Output of a DFT surrogate for real and hypothetical materials.

ML-r2SCAN+rVV10 gives Rb$_{4}$SrCl$_{6}$(01$\bar{1}$5) (R$\bar{3}$c, no. 167) a VBM depth below vacuum of 6.17 eV. ML-r2SCAN gives Ta$_{2}$VN$_{5}$(110) (Cmcm, no. 63) a VBM depth below vacuum of 5.74 eV. ML-r2SCAN+D4 predicts that the (21-1) surface of RbHS2O7 (P21/c) has a VBM depth below vacuum of 7.97 eV. ML-r2SCAN gives Ba$_{3}$PbHf$_{2}$O$_{9}$(10$\bar{1}$0) (P$\bar{3}$m1, no. 164) a VBM depth below vacuum of 5.48 eV. ML-r2SCAN gives Si$_{13}$As$_{9}$(20$\bar{3}$) (C2/m, no. 12) a VBM depth below vacuum of 5.40 eV. ML-r2SCAN+rVV10 predicts that PaO$_{2}$Cl(010) (Cmcm, no. 63) has a VBM depth below vacuum of 8.03 eV. ML-r2SCAN gives titanium orthosilicate(0001) (P3$_{1}$21, no. 152) a VBM depth below vacuum of 8.42 eV. ML-r2SCAN gives a (010) slab of monoclinic N1 O3 Ta1 Th1 (C2/m, no. 12) a VBM depth below vacuum of 5.66 eV. ML-r2SCAN predicts that ScIn$_{3}$O$_{6}$(111) (Ia$\bar{3}$, no. 206) has a VBM depth below vacuum of 6.33 eV. ML-r2SCAN+rVV10 gives Al$_{6}$In$_{9}$Sb$_{5}$Te$_{10}$(010) (P2/c, no. 13) a VBM depth below vacuum of 4.71 eV. ML-r2SCAN predicts that KNaPbO$_{3}$(110) (C2/c, no. 15) has a VBM depth below vacuum of 4.50 eV. ML-r2SCAN predicts that the (021) surface of LiBC (Cmce) has a VBM depth below vacuum of 3.04 eV.